Machine-learning estimates, not calculations

{"compound": "monoclinic Ga2O3", "system": "nearest-neighbour pair of substitutional Se on the O site and the Ga monovacancy", "method": "ML-HSE06", "remark": "shallow levels aren't counted", "(+3/+1) level measured from the valence band maximum [eV]": 2.18}